Approximate values from a learned model for materials that may not exist (not calculations).

[ML-r2SCAN+rVV10] orthorhombic NiIK·4H2O (P212121): hole mass = 7.2 m_e
[ML-r2SCAN+U] rhombohedral molybdic oxide (R3) (remark: without LO-TO splitting): top optical phonon = 1024 cm⁻¹
[ML-HSE] Cu3BO3 (R-3c), B vacancy (remark: further charges may be stable): transition level above valence band (+1/0) = 0.29 eV
[an ML model of the study of adsorption in HSE06 (starting from r2SCAN+rVV10's structures)] orthorhombic Co3 Pd6 Pt2 Si4(001) surface (Amm2): adsorption energy of S by HSE06 = -1.01 eV